A fitted model's guesses for materials that may not exist (not calculations)

hexagonal Rh(IO3)3 (P63) was studied in ML-r2SCAN meta-GGA, where its effective hole mass for density of states calculations equals 14 m₀.